formula  symmetry  case  theory  remark  result
BeGaHg2SbTe4Zn  P-1  -  ML-HSE06 hybrid DFT  without LO-TO splitting  maximum zone-center phonon frequency (no LO-TO splitting) 506 1/cm
Mn3Ni2Pr  Cmcm  (100)-oriented surface  ML-RPBE  -  RPBE adsorption energy of N -1.32 eV
F6Fr2Pt  P321  -  ML-r2SCAN meta-GGA  -  predicted band gap 3.40 eV
CInIrY2  P4/mmm  -  ML-r2SCAN meta-GGA  without LO-TO splitting  maximum zone-center phonon frequency (no LO-TO splitting) 629 1/cm